Surrogate-model predictions

{"formula": "CuS(0001) deposited on Ti2O3(11-20)", "xc": "surrogate r²SCAN+rVV10", "interface separation energy [J/m^2]": 1.15}
{"formula": "P6/mmm LaCu2(0001) on R-3m Ba3V2O8(0001)", "xc": "surrogate r²SCAN+rVV10", "remark": "this method failed a lab check: work of separation", "interface separation energy [J/m^2]": 0.52}
{"formula": "Th(100) deposited on Ti3O(0001)", "xc": "surrogate r²SCAN+rVV10", "interface separation energy [J/m^2]": 3.04}
{"formula": "GaSb(110) deposited on LaLuO3(001)", "xc": "surrogate r²SCAN+rVV10", "interface separation energy [J/m^2]": 1.31}
{"formula": "YAg(110) deposited on Ni3Sn4(001)", "xc": "surrogate r²SCAN+rVV10", "interface separation energy [J/m^2]": 2.38}
{"formula": "KZnF3(100) deposited on t-ZrO2(001)", "xc": "surrogate r²SCAN+rVV10", "interface separation energy [J/m^2]": 1.27}
{"formula": "P63/mmc Ti2AlC(0001) on I4/mmm TiGa3(001)", "xc": "surrogate r²SCAN+rVV10", "interface separation energy [J/m^2]": 4.33}
{"formula": "PdCu3(100) deposited on MgSc2S4(100)", "xc": "surrogate r²SCAN+rVV10", "remark": "this method failed a lab check: work of separation", "interface separation energy [J/m^2]": 1.54}
{"formula": "P4/mmm TiAl(110) on P63mc InN(10-10)", "xc": "surrogate r²SCAN+rVV10", "remark": "this method failed a lab check: work of separation", "interface separation energy [J/m^2]": 2.58}
{"formula": "Ni(111) deposited on NdMg2(100)", "xc": "surrogate r²SCAN+rVV10", "interface separation energy [J/m^2]": 3.08}
{"formula": "V3S(110) deposited on Ti3AlN(100)", "xc": "surrogate r²SCAN+rVV10", "interface separation energy [J/m^2]": 3}
{"formula": "Cmcm LaRh(010) on Im-3m Fe(110)", "xc": "surrogate r²SCAN+rVV10", "interface separation energy [J/m^2]": 2.39}
{"formula": "cubic La(110) deposited on Mo2GaC(0001)", "xc": "surrogate r²SCAN+rVV10", "interface separation energy [J/m^2]": 3.34}
{"formula": "Ta2C(01-11) deposited on LaCuOSe(100)", "xc": "surrogate r²SCAN+rVV10", "remark": "this method failed a lab check: work of separation", "interface separation energy [J/m^2]": 1.65}
{"formula": "NbGe2(10-10) deposited on GeAsSe(001)", "xc": "surrogate r²SCAN+rVV10", "remark": "this method failed a lab check: work of separation", "interface separation energy [J/m^2]": 1.17}
{"formula": "4H SiC(0001)A on Fm-3m NaI(100)", "xc": "surrogate r²SCAN+rVV10", "interface separation energy [J/m^2]": 0.44}
{"formula": "TiSi(110) deposited on PbF2(111)", "xc": "surrogate r²SCAN+rVV10", "remark": "this method failed a lab check: work of separation", "interface separation energy [J/m^2]": 1.14}
{"formula": "SrIn2P2(0001) deposited on K3OI(100)", "xc": "surrogate r²SCAN+rVV10", "interface separation energy [J/m^2]": 1.35}
{"formula": "P21/m HfTe3(001) on Pa-3 PtP2(100)", "xc": "surrogate r²SCAN+rVV10", "remark": "this method failed a lab check: work of separation", "interface separation energy [J/m^2]": 0.56}
{"formula": "YB12(111) deposited on Cu(111)", "xc": "surrogate r²SCAN+rVV10", "interface separation energy [J/m^2]": 4.05}
{"formula": "P63/mmc Hf(10-11) on Pm-3m YMg(110)", "xc": "surrogate r²SCAN+rVV10", "interface separation energy [J/m^2]": 2.62}
{"formula": "BaCeO3(001) deposited on CdSnAs2(110)", "xc": "surrogate r²SCAN+rVV10", "interface separation energy [J/m^2]": 1.2}
{"formula": "FeNi3(111) deposited on ThRh3(111)", "xc": "surrogate r²SCAN+rVV10", "interface separation energy [J/m^2]": 3.75}
{"formula": "Pt(111) deposited on OsSi(100)", "xc": "surrogate r²SCAN+rVV10", "remark": "this method failed a lab check: work of separation", "interface separation energy [J/m^2]": 4.4}
{"formula": "YSb(100) deposited on LiO(10-12)", "xc": "surrogate r²SCAN+rVV10", "remark": "this method failed a lab check: work of separation", "interface separation energy [J/m^2]": 1.79}
{"formula": "BAs(111)A deposited on CdF2(111)", "xc": "surrogate r²SCAN+rVV10", "interface separation energy [J/m^2]": 1.89}
{"formula": "I4/mmm TaNi2(112) on P42/mnm GeO2(100)", "xc": "surrogate r²SCAN+rVV10", "remark": "this method failed a lab check: work of separation", "interface separation energy [J/m^2]": 2.68}
{"formula": "Mo3B2(100) deposited on Ni2Si(001)", "xc": "surrogate r²SCAN+rVV10", "interface separation energy [J/m^2]": 4.77}
{"formula": "RuAl(111) deposited on PdSi(011)", "xc": "surrogate r²SCAN+rVV10", "interface separation energy [J/m^2]": 5.14}
{"formula": "Ce(111)/CaF2(110) stack", "xc": "surrogate r²SCAN+rVV10", "remark": "this method failed a lab check: a work of adhesion's change between two substrates", "work of interfacial separation per unit area [J/m^2]": 0.95}
{"formula": "Tl(0001) on TeO2(101) (paratellurite structure)", "xc": "surrogate r²SCAN+rVV10", "remark": "this method failed a lab check: a work of adhesion's change between two substrates", "work of interfacial separation per unit area [J/m^2]": 0.43}
{"formula": "Co2B(101) deposited on FeAl6(001)", "xc": "surrogate r²SCAN+rVV10", "interface separation energy [J/m^2]": 4.22}